Machine-learning estimates, not calculations

ML-r²SCAN+rVV10 predicts that ScNi₂(110) [Fd3̄m]/MnF₂(100) [P4₂/mnm] (remark: this method failed a lab check: work of separation) has a separation work of 2.24 J/m2.
ML-r²SCAN+rVV10 predicts that TaIr₃(100) [Pm3̄m]/Co₂Al₉(001) [P2₁/c] has a separation work of 6.13 J/m2.
ML-r²SCAN+rVV10 gives ZrIr₃(111) [Pm3̄m]/Ho₂O₂Se(0001) [P3̄m1] (remark: this method failed a lab check: work of separation) a separation work of 1.8 J/m2.
ML-r²SCAN+rVV10 predicts that WB(001) [I4₁/amd]/MnPd(101) [P4/mmm] has a separation work of 3.45 J/m2.
ML-r²SCAN+rVV10 gives ZrGeTe₄(010) [Cmc2₁]/LaGaO₃(001) [Pnma] a separation work of 0.3 J/m2.
ML-r²SCAN+rVV10 predicts that ScGe₂(010) [Cmcm]/CuInTe₂(110) [I4̄2d] (remark: this method failed a lab check: work of separation) has a separation work of 1.23 J/m2.
ML-r²SCAN+rVV10 predicts that ZrN(100) [Fm3̄m]/Bi₄Te₃(011̄5) [R3̄m] (remark: this method failed a lab check: work of separation) has a separation work of 1.28 J/m2.
ML-r²SCAN+rVV10 gives MgPd(110) [Pm3̄m]/SrNb₂O₆(010) [P2₁/c] (remark: this method failed a lab check: work of separation) a separation work of 1.11 J/m2.
ML-r²SCAN+rVV10 gives Im-3m Cr(110) on Fm-3m Al(110) a separation work of 3.45 J/m2.
ML-r²SCAN+rVV10 predicts that P6/mmm NbAu2(10-11) on Immm Na2PtO2(010) (remark: this method failed a lab check: work of separation) has a separation work of 1.53 J/m2.
ML-r²SCAN+rVV10 gives P-3m1 Ba5Nb4O15(0001) on R-3m Ba3V2O8(0001) a separation work of 1.53 J/m2.
ML-r²SCAN+rVV10 gives Sr(001) deposited on V₂C(110) (remark: this method has passed no lab check, and failed one on pairs that react) an ideal work of separation (W_sep) of 2.01 J/m2.
ML-r²SCAN+rVV10 predicts that LaOF(100) [P4/nmm]/K₂S₃(100) [Cmc2₁] has a separation work of 0.45 J/m2.
ML-r²SCAN+rVV10 predicts that NbIr(100) [P4/mmm]/FeSi₂(010) [Cmce] (remark: this method failed a lab check: work of separation) has a separation work of 3.74 J/m2.
ML-r²SCAN+rVV10 predicts that BiPO₄(101̄0) [P3₁21]/NaH(100) [Fm3̄m] has a separation work of 0.79 J/m2.
ML-r²SCAN+rVV10 gives Pm-3m LuMg(100) on Fm-3m CoSi2(110) a separation work of 3.64 J/m2.